Estimates for ideal, clean interfaces

film of YB12(110) (Fm-3m) on Ca2PI(10-14) (R-3m) by ML-predicted r2SCAN+rVV10 (remark: this method failed a lab check: work of separation) => interface separation energy 1.5 J m⁻²
film of K(100) (Im-3m) on TlAgTe(100) (Pnma) by ML-predicted r2SCAN+rVV10 (remark: this method failed a lab check: work of separation) => interface separation energy 0.79 J m⁻²
film of BN(0001) (P6_3/mmc) on AgI(111)A (F-43m) by ML-predicted r2SCAN+rVV10 => interface separation energy 0.26 J m⁻²
film of SrTiN2(001) (P4/nmm) on Sb2S3(100) (Pnma) by ML-predicted r2SCAN+rVV10 => interface separation energy 0.61 J m⁻²
film of TiSe(10-10) (P6_3/mmc) on NbSe3(001) (P2_1/m) by ML-predicted r2SCAN+rVV10 => interface separation energy 0.88 J m⁻²
film of MoO2(10-1) (P2_1/c) on LiTl(110) (Pm-3m) by ML-predicted r2SCAN+rVV10 => interface separation energy 1.53 J m⁻²
film of ZrTe5(010) (Cmcm) on AlAs(111)A (F-43m) by ML-predicted r2SCAN+rVV10 (remark: this method failed a lab check: work of separation) => interface separation energy 0.42 J m⁻²
film of NbIr(110) (P4/mmm) on BaAg5(10-10) (P6/mmm) by ML-predicted r2SCAN+rVV10 => interface separation energy 2.53 J m⁻²
Pm-3m HoHg(100) on F-43m BN(110) by ML-predicted r2SCAN+rVV10 (remark: this method failed a lab check: work of separation) => interface separation energy 2.22 J m⁻²
film of Cs(100) (Im-3m) on PrHg(100) (Pm-3m) by ML-predicted r2SCAN+rVV10 => interface separation energy 0.69 J m⁻²
film of CaTi2O4(021) (Cmcm) on InGaN2(100) (Pmc2_1) [wurtzite (11-20)] by ML-predicted r2SCAN+rVV10 (remark: this method failed a lab check: work of separation) => interface separation energy 2.86 J m⁻²
film of Pt2Si(101) (I4/mmm) on PbTiO3(100) (P4mm) by ML-predicted r2SCAN+rVV10 (remark: this method failed a lab check: work of separation) => interface separation energy 1.07 J m⁻²
film of Os(10-11) (P6_3/mmc) on CaAg(001) (Cmcm) by ML-predicted r2SCAN+rVV10 => interface separation energy 2.91 J m⁻²
P4/mmm PdHg(111) on I-42d CuBS2(101) by ML-predicted r2SCAN+rVV10 (remark: this method failed a lab check: work of separation) => interface separation energy 1.61 J m⁻²
film of Pt(111) (Fm-3m) on PtSn2(111) (Fm-3m) by ML-predicted r2SCAN+rVV10 => interface separation energy 2.62 J m⁻²
CuAu(101) bonded to TaC(110) by ML-predicted r2SCAN+rVV10 (remark: this method has passed no lab check, and failed one on pairs that react) => work of interfacial separation per unit area 3.51 J m⁻²
film of Ni(111) (Fm-3m) on FeAl6(100) (Cmcm) by ML-predicted r2SCAN+rVV10 => interface separation energy 3.63 J m⁻²
film of NdTe(100) (Fm-3m) on Ti8C5(01-12) (R-3m) by ML-predicted r2SCAN+rVV10 => interface separation energy 1.56 J m⁻²
film of Ti6Ge5(010) (Ibam) on ZrSi2(010) (Cmcm) by ML-predicted r2SCAN+rVV10 => interface separation energy 3.1 J m⁻²
film of Co2FeAl(110) (Fm-3m) on HfO2(110) (Fm-3m) by ML-predicted r2SCAN+rVV10 (remark: this method failed a lab check: work of separation) => interface separation energy 1.54 J m⁻²
film of Ir(111) (Fm-3m) on NbRh3(111) (Pm-3m) by ML-predicted r2SCAN+rVV10 => interface separation energy 5.82 J m⁻²
film of YMg(100) (Pm-3m) on TiRe(100) (Pm-3m) by ML-predicted r2SCAN+rVV10 => interface separation energy 3.64 J m⁻²
film of BaPd(010) (Cmcm) on Na(100) (Im-3m) by ML-predicted r2SCAN+rVV10 => interface separation energy 0.45 J m⁻²
film of Ar(111) (Fm-3m) on TiO2(101) (I4_1/amd) by ML-predicted r2SCAN+rVV10 => interface separation energy 0.15 J m⁻²